Output of a DFT surrogate for real and hypothetical materials (not calculations)

We ran ML-DD-r2SCANH with spin-orbit coupling on K2NaAsO4 (space group P21/m) and found that its smallest vertical gap relative to the band gap E_g, both from DD-r2SCANH is 0.018 eV.
When Mg2GeSiP4 (space group P-1) is calculated with ML-DD-r2SCANH with spin-orbit coupling, the smallest vertical gap relative to the band gap E_g, both from DD-r2SCANH is 0.034 eV.
We ran ML-DD-r2SCANH with spin-orbit coupling on RaLu2O4 (space group #63) and found that its smallest vertical gap relative to the band gap E_g, both from DD-r2SCANH is 0.035 eV.
We ran ML-DD-r2SCANH with spin-orbit coupling on ordered Ga0.2Al0.8Sb (space group #44) and found that its smallest vertical gap relative to the band gap E_g, both from DD-r2SCANH is 0.242 eV.
We ran ML-DD-r2SCANH on ordered K0.5Li0.5C (space group #62) and found that its smallest vertical gap relative to the band gap E_g, both from DD-r2SCANH is 0.133 eV.
We ran ML-DD-r2SCANH on KPrC4 (space group #125) (remark: 4f levels left out) and found that its smallest vertical gap relative to the band gap E_g, both from DD-r2SCANH is 0.132 eV.
We ran ML-DD-r2SCANH with spin-orbit coupling on Ba2GaSbS6 (space group #146) and found that its smallest vertical gap relative to the band gap E_g, both from DD-r2SCANH is 0.062 eV.
When BiSc(BO3)2 (space group R-3) is calculated with ML-DD-r2SCANH with spin-orbit coupling, the smallest vertical gap relative to the band gap E_g, both from DD-r2SCANH is 0.070 eV.
When Rb2Te2O7 (space group Imma) is calculated with ML-DD-r2SCANH with spin-orbit coupling, the smallest vertical gap relative to the band gap E_g, both from DD-r2SCANH is 0.095 eV.
When AgCd2AlSe4 (space group #31) is calculated with ML-DD-r2SCANH with spin-orbit coupling, the smallest vertical gap relative to the band gap E_g, both from DD-r2SCANH is 0.001 eV.
When Sr2LaUO6 (space group P21/c) is calculated with ML-DD-r2SCANH with spin-orbit coupling, the smallest vertical gap relative to the band gap E_g, both from DD-r2SCANH is 0.168 eV.
When AgZn2AlTe4 (space group #121) is calculated with ML-DD-r2SCANH with spin-orbit coupling, the smallest vertical gap relative to the band gap E_g, both from DD-r2SCANH is 0.000 eV.
We ran ML-DD-r2SCANH with spin-orbit coupling on Cd2Zr3O8 (space group #44) and found that its smallest vertical gap relative to the band gap E_g, both from DD-r2SCANH is 0.071 eV.
When Cs2MgTiTe4 (space group #15) is calculated with ML-DD-r2SCANH with spin-orbit coupling, the smallest vertical gap relative to the band gap E_g, both from DD-r2SCANH is 0.030 eV.
When LiTlMg3Te4 (space group #160) is calculated with ML-DD-r2SCANH with spin-orbit coupling, the smallest vertical gap relative to the band gap E_g, both from DD-r2SCANH is 0.231 eV.
When CuGaMoO5 (space group #2) is calculated with ML-DD-r2SCANH with spin-orbit coupling, the smallest vertical gap relative to the band gap E_g, both from DD-r2SCANH is 0.053 eV.
We ran ML-DD-r2SCANH with spin-orbit coupling on GaBiS3 (space group #114) and found that its smallest vertical gap relative to the band gap E_g, both from DD-r2SCANH is 0.124 eV.
When BiZn2BTe4 (space group #121) is calculated with ML-DD-r2SCANH with spin-orbit coupling, the smallest vertical gap relative to the band gap E_g, both from DD-r2SCANH is 0.203 eV.
When In6Ge5 (space group #167) is calculated with ML-DD-r2SCANH with spin-orbit coupling, the smallest vertical gap relative to the band gap E_g, both from DD-r2SCANH is 0.088 eV.
We ran ML-DD-r2SCANH with spin-orbit coupling on CaMg2Se3 (space group P21) and found that its smallest vertical gap relative to the band gap E_g, both from DD-r2SCANH is 0.016 eV.
When KLiMgS2 (space group #119) is calculated with ML-DD-r2SCANH with spin-orbit coupling, the smallest vertical gap relative to the band gap E_g, both from DD-r2SCANH is 0.014 eV.
When Sr16BeZn7P16 (space group #1) is calculated with ML-DD-r2SCANH with spin-orbit coupling, the smallest vertical gap relative to the band gap E_g, both from DD-r2SCANH is 0.021 eV.
When Al2VO4(AsO4) (space group #5) is calculated with ML-DD-r2SCANH, the smallest vertical gap relative to the band gap E_g, both from DD-r2SCANH is 0.034 eV.
When Li2Ba2HfS5 (space group #12) is calculated with ML-DD-r2SCANH with spin-orbit coupling, the smallest vertical gap relative to the band gap E_g, both from DD-r2SCANH is 0.257 eV.
When Na2CO3 (space group P21/m) is calculated with ML-DD-r2SCANH with spin-orbit coupling, the smallest vertical gap relative to the band gap E_g, both from DD-r2SCANH is 0.089 eV.
We ran ML-DD-r2SCANH with spin-orbit coupling on LiBe8Al4Ag3Se16 (space group #31) and found that its smallest vertical gap relative to the band gap E_g, both from DD-r2SCANH is 0.014 eV.
When ordered MgTe0.75S0.25 (space group #215) is calculated with ML-DD-r2SCANH with spin-orbit coupling, the smallest vertical gap relative to the band gap E_g, both from DD-r2SCANH is 0.000 eV.
We ran ML-DD-r2SCANH on Ga4Fe2H9F9 (space group #155) and found that its smallest vertical gap relative to the band gap E_g, both from DD-r2SCANH is 0.018 eV.
We ran ML-DD-r2SCANH with spin-orbit coupling on CsSrSb (space group #129) and found that its smallest vertical gap relative to the band gap E_g, both from DD-r2SCANH is 0.042 eV.
When CsSrBi (space group #129) is calculated with ML-DD-r2SCANH with spin-orbit coupling, the smallest vertical gap relative to the band gap E_g, both from DD-r2SCANH is 0.024 eV.
When IrGeO3 (space group #148) is calculated with ML-DD-r2SCANH with spin-orbit coupling, the smallest vertical gap relative to the band gap E_g, both from DD-r2SCANH is 0.128 eV.
When GeC (space group #186) is calculated with ML-DD-r2SCANH, the smallest vertical gap relative to the band gap E_g, both from DD-r2SCANH is 0.782 eV.